Estimated by a model fitted to DFT

zinc-blende SiGe (space group F-43m), N_Si-Sn_Ge pair, an ordered alloy by ML-estimated HSE06 → charge-neutral pair binding energy 0.45 eV
β-Si3N4 (space group P63/m), interstitial H next to an extra, interstitial Li atom by ML-predicted HSE06 → E_B (neutral) 3.85 eV
rhombohedral LaAlO3, Sc-on-Al substitution next to a single Cu atom replacing La by estimated HSE06 → equilibrium binding energy at the conduction band's bottom 0.38 eV
bixbyite In2O3, nearest-neighbour pair of Be on the In sublattice and a single Fe atom replacing In by estimated HSE06 → binding energy (positive if they attract) (Fermi level at mid-gap) 0.15 eV
wurtzite AlN, substitutional W on the Al site next to substitutional W on the Al site by estimated HSE06 → binding energy (positive if they attract) (W_Al(-1) + W_Al(0) → W_Al–W_Al(-1)) 1.3 eV
bulk 2H-MoS2, complex of Ba replacing a Mo atom and a Cu_i interstitial by ML-estimated HSE06 → complex binding energy with E_F at mid-gap 1.02 eV
anatase TiO2 (space group I41/amd), Mg on Ti's site next to interstitial vanadium (V, which isn't a vacancy) by ML-predicted DFT-HSE06 → binding energy E_b for (Mg_Ti-vanadium_i)[0] formed from Mg_Ti[2-] + vanadium_i[2+] (energy released on pairing) 0.73 eV
alpha-quartz SiO2 (space group P3221), nearest-neighbor pair of a Cu atom at an interstitial site and Ge substituting for Si by ML-estimated HSE06 → binding energy (positive if they attract) (Ge_Si(0) + Cu_i(-1) → Ge_Si–Cu_i(-1)) 1.75 eV
BN (space group F-43m), Cr atom at an interstitial site beside Sr substituting for B by ML-predicted HSE06 → binding energy with the Fermi level at the valence band's top 0.54 eV
monoclinic HfO2, complex of a Be atom occupying a Hf site and Y in place of one Hf atom by ML-estimated HSE06 → fixed-charge binding energy (q = +1) 1.39 eV
tetragonal GeO2, B on Ge's site next to C on O's site by ML-predicted HSE06 → binding energy for B_Ge(-1) + C_O(+6) → B_Ge–C_O(+5) 4.38 eV
4H-SiC, Mg on the Si sublattice and N occupying one Si site on neighbouring sites by ML-estimated HSE06 → binding energy (positive if they attract) (Mg_Si(-1) + N_Si(+1) → Mg_Si–N_Si(0)) 1.33 eV